ML estimates for known or invented materials (not simulated directly).

cubic Mo$_{3}$Ga(100)/cubic CdF$_{2}$(110) | ML-r²SCAN+rVV10 with HSE06 band edges (remark: this method failed a lab check) | electron barrier 0.27 eV
Nb6MnC6N (R-3), (0001) surface | ML-r²SCAN | surface energy 1.79 J/m2